Estimates, from a fitted model

For each compound: ML-estimated volume per atom [Å³]; ML-estimated bulk modulus [GPa]; ML-estimated thermal conductivity [W/mK]; ML-estimated hardness H [GPa]
K2NaInSb2 34 21.4 0.90 1.65
Mn$_{17}$Pr$_2$ 14.9 93 3.65 5.8
NaAlGe$_3$O$_8$ 12.6 78 2.73 7.6
Cs$_2$LiScF$_6$ (R$\bar{3}$m) 17.1 32.7 1.29 1.99
RbS$_{0.92}$O$_{0.08}$F$_5$ 16.7 9.5 0.81 0.77
TmZnNi 17.5 90 23.8 4.87
SrHgBi$_2$ 30 37.2 13.3 0.86
Sr0.6Ti0.4Zr0.475Pb0.525O3 13.4 123 1.65 6.0
Rb$_3$NiO$_2$ 24 30.0 1.15 1.84
EuPt$_2$O$_5$ 12.3 188 4.64 8.8
Ba$_3$SiH$_2$ 29 24.8 1.11 1.92
KCeP4O12 13.8 52 2.75 6.7
Cs$_{0.9}$Rb$_{0.1}$CdC$_3$O$_3$N$_3$ 16.6 20.7 1.46 2.21
F$_2$Na$_3$ 14.7 36.5 35.7 0.86
Co$_3$B$_6$W$_2$ (Cmmm) 8.6 311 32.6 16.0
AgCuOF 12.7 87 1.94 2.10